Surrogate-model predictions

1. wurtzite AlN in P63mc, Mn in place of one Al atom next to a S atom occupying a N site: ML-HSE06 (remark: shallow levels aren't counted) depth of the +1/0 level below the CBM 3.81 eV
2. zinc-blende BAs, As occupying one B site and W on the B sublattice on neighbouring sites: ML-estimated HSE06 pair binding energy for a Fermi level at the valence band's top -1.64 eV
3. 4H-SiC, zirconium in place of one carbon atom beside fluorine replacing a carbon atom: ML-predicted HSE06 (remark: shallow levels aren't counted) transition level above valence band (+5/+3) 0.03 eV
4. tetragonal rutile SnO2, complex of As replacing an O atom and a V_O vacancy: ML-HSE06 reaction energy gain for As_O(-1) + v_O(+2) → As_O–v_O(+1) 1.94 eV
5. sinoite (Si2N2O), Sn_Si-V_O pair: surrogate HSE06 (remark: shallow levels aren't counted) energy of the -1/-2 transition above the valence band top 4.83 eV
6. quartz-type GeO2, Cl at a site normally held by O and Hf at a site normally held by Ge on neighbouring sites: ML-predicted HSE06 association energy for Cl_O(0) + Hf_Ge(0) → Cl_O–Hf_Ge(0) 0.16 eV
7. germanium, interstitial lithium beside a Cu_i interstitial: ML-HSE06 binding energy, neutral complex from neutral partners 0.08 eV
8. cubic ZnSe, boron on the zinc site paired with interstitial beryllium: ML-HSE06 (remark: shallow levels aren't counted) transition level for +3/+1 relative to the VBM 1.19 eV
9. β-Si3N4, Li on the Si site paired with Mn in place of one Si atom: ML-HSE06 (remark: shallow levels aren't counted) -2/-3 ionization level above the VBM 3.12 eV
10. θ-Al2O3, interstitially diffusing Cr carrying total charge +1: ML-r2SCAN migration barrier 0.4 eV
11. monoclinic ZrO2, Ca_Zr-N_i complex: ML-estimated HSE06 reaction energy gain for Ca_Zr(-2) + N_i(+1) → Ca_Zr–N_i(-1) 1.03 eV
12. c-In2O3, N atom occupying an O site paired with P replacing an In atom: ML-estimated HSE06 (remark: shallow levels aren't counted) energy of the +3/+1 transition below the conduction band bottom 1.32 eV
13. orthorhombic YF3, Sb interstitial [+1]: estimated r2SCAN kinetic barrier to long-range diffusion 0.96 eV
14. monoclinic HfO2, Nb on Hf's site next to Zr on Hf's site: ML-estimated HSE06 reaction energy gain for Nb_Hf(+1) + Zr_Hf(0) → Nb_Hf–Zr_Hf(+1) 0 eV
15. wurtzite GaN in P63mc, Sc on the Ga site paired with a Cu_i interstitial: ML-predicted HSE06 binding energy with the Fermi level at mid-gap 0.32 eV
16. bulk hexagonal BN, P_B-Si_B pair: surrogate HSE06 (remark: shallow levels aren't counted) charge transition level (0/-1) below the conduction band minimum 1.59 eV